compound  functional  interfacial energy σ [J m-2]
Nb₆C₅ on a Si(111) substrate, with segregated Zr  ML-r2SCAN meta-GGA  0.6
Zr₅Pb₃ on a GaN(10-10) substrate  ML-r2SCAN meta-GGA  0.0
AuIn₂ on a GaN(000-1) substrate  ML-r2SCAN meta-GGA  1.5
Ti₂Ga₃ on a ZnO(0001) substrate  ML-r2SCAN meta-GGA  -1.9
CaGe on a CdSe(000-1) substrate  ML-r2SCAN meta-GGA  -1.6
CuGa₂ on a Si(100) substrate, with segregated Y  ML-r2SCAN meta-GGA  0.5
YPt₃ on a diamond(111) substrate  ML-r2SCAN meta-GGA  3.6
TiCu on a BeTe(110) substrate  ML-r2SCAN meta-GGA  0.3
CoAl on InGaAs2(001)  ML-r2SCAN meta-GGA  1.4
Ag₃Sn on a GaP(100) substrate  ML-r2SCAN meta-GGA  0.8
Ni₅Ga₃ on a diamond(100) substrate  ML-r2SCAN meta-GGA  3.9
TaB₂ on a Si(100) substrate, with segregated Al  ML-r2SCAN meta-GGA  1.3
Hf₂Si on a H-terminated diamond(110) substrate  ML-r2SCAN meta-GGA  1.2
Ti₃AlC₂ on an AlN(000-1) substrate  ML-r2SCAN meta-GGA  -0.3
WC on Ge(001)  ML-r2SCAN meta-GGA  2.7
MnCoSi on an InGaP₂(001) substrate  ML-r2SCAN meta-GGA  2.1